Output of a DFT surrogate for known or invented materials (not first-principles results).

With ML-r2SCAN+rVV10 on a learned potential's paths, we obtain for cadmium vacancy (V<sub>Cd</sub>) diffusion in ordered CdTe<sub>0.875</sub>S<sub>0.125</sub> (#216) (ion charge: 2, path: the easiest) a migration barrier of 0.84 eV.